Estimates, from a fitted model

We take the ML-estimated enthalpy of formation of R32 ThAu3Al9 to be -0.44 eV/atom.